Estimates for ideal, clean interfaces

[surrogate r2SCAN+rVV10] tetragonal TiH2(101)/cubic Fe(110) interface: W_sep = 3.71 J/m²
[surrogate r2SCAN+rVV10] hexagonal Ru(10-11)/CrSi2-type NbGe2(10-10) interface: W_sep = 4.53 J/m²
[surrogate r2SCAN+rVV10] tetragonal ZrSiS(001)/rhombohedral Ni3S2(10-11) interface: W_sep = 0.72 J/m²
[surrogate r2SCAN+rVV10] P4/nmm SmSF(001) on P42/nmc HfO2(001): W_sep = 0.95 J/m²
[surrogate r2SCAN+rVV10] cubic GaP(110)/rhombohedral TlBiTe2(10-14) interface: W_sep = 0.55 J/m²
[surrogate r2SCAN+rVV10] orthorhombic NiSi(111)/hexagonal Pt2B(0001) interface: W_sep = 3.91 J/m²
[surrogate r2SCAN+rVV10] tetragonal YSi2(001)/tetragonal MgAs4(100) interface (remark: this method failed a lab check: work of separation): W_sep = 0.89 J/m²
[surrogate r2SCAN+rVV10] Fd-3m Ti2C(100) on I4/mmm Ba2SnO4(001) (remark: this method failed a lab check: work of separation): W_sep = 1.44 J/m²